Source of all values: a machine-learned model estimating the named method's output, not calculations or measurements. Some random noise has been added.

We consider a dopant-vacancy complex of composition As2Te2V in Ge (Fd-3m) (remark: all defects neutral), for which the ML-estimated HSE06 total binding energy is 7.9 eV.
The short answer is that the ML-estimated HSE06 defect-pair binding energy for the Cu_Ge substitutional defect as a nearest neighbour of an interstitial B atom in SiGe, ordered as zinc blende (the real alloy is random) (remark: all defects neutral) is about 3.5 eV.
In the case of substitutional Sn on the Ge site paired with substitutional Ag on the Si site at nearest-neighbour distance in SiGe (F-43m), the binding energy (cost of moving the two defects far apart, all species neutral) from ML-estimated HSE06 is 0.2 eV.
Density functional theory with ML-estimated HSE06 puts the neutral binding energy (referenced to the two isolated neutral defects, positive if pairing is favoured) for the Bi-on-Ge substitution directly beside the Zn_i defect in germanium at 0.2 eV.
Checked the ML-estimated HSE06 pairwise binding energy for a single O atom replacing Ge adjacent to Sb on the Ge sublattice in germanium (remark: all defects neutral) and got 1.1 eV.
Our ML-estimated HSE06 estimate of the total binding energy (fully separated minus clustered, neutral charge states throughout) for a cluster of two C and one Zn substituted next to a vacancy in Si (Fd-3m) is 2.4 eV.
For reference, the ML-estimated HSE06 association energy (energy released on pairing, with all species neutral) for the Nb_Ge substitutional defect paired with the Hf_Ge substitutional defect at nearest-neighbour distance in SiGe, ordered as zinc blende (the real alloy is random) is 0.9 eV.
ML-estimated HSE06 binding energy (energy released when two neutral defects form a neutral pair) for a single C atom replacing Si and the Zn_Si substitutional defect in adjacent positions in the SiGe, ordered as zinc blende (the real alloy is random) lattice: 0.86 eV.
As for the nearest-neighbour pair of B on the Si sublattice and Ba at a site normally held by Ge in SiGe, ordered as zinc blende (the real alloy is random), the complex binding energy (sum of the two neutral formation energies minus that of the neutral pair) with ML-estimated HSE06 comes out at about 0.7 eV.
Note that the ML-estimated HSE06 pairwise binding energy for Au on the Ge sublattice and an extra N atom between lattice sites in adjacent positions in the Ge lattice (remark: all defects neutral) is 0.7 eV.
System: the nearest-neighbour configuration of Al at a site normally held by Ge and a single C interstitial in SiGe, ordered as zinc blende (the real alloy is random); functional: ML-estimated HSE06; neutral complex binding energy: about 1.8 eV.
Within the ML-estimated HSE06 approximation, the neutral-interstitial binding energy for an interstitial Mn atom added to a vacant site bordered by one As in substitutional positions in silicon takes the value 3.49 eV.
